Estimates, from a fitted model

Columns: ML-estimated forbidden gap [eV]; ML-estimated static dielectric constant
Ge0.67Sn0.33S: 1.39 25.3
Cu0.05Ag0.95Br: 2.56 11.7
SbAsS: 1.05 63
LaH2ClO2: 6.52 10.8
Rb3Mn2SbO6: 2.50 11.0
KFe0.8Mn1.2Mo2O10H3 (#12): 2.25 8.5
ErHg3Se4I: 1.76 16.4
Cd0.63Hg0.37Se: 0.82 13.9
KCaF3: 10.86 7.1
K3HoGe2O7: 4.95 8.7
AgGaTe1.4S0.6: 1.58 10.9
Zn3Gd2(AsSe4)4: 1.57 13.2
EuB2Se4: 2.18 9.9
YAg(WO4)2: 3.49 13.9
Bi0.72In1.28S3: 1.49 32.7
Bi13S17F3: 0.92 105
CdAlAsO: 1.67 14.9
RbV3(TeO6)2: 2.54 24.9
W0.8Sn0.2S2: 1.36 13.8
EuNd2O4: 2.23 21.5
CaTa2V2O11: 2.61 21.1
KSbTe2: 0.50 37.8
Ca1.92Sr0.08Sb2Se3O2: 1.50 49.0
LiGa0.9Al0.1S2: 4.02 7.6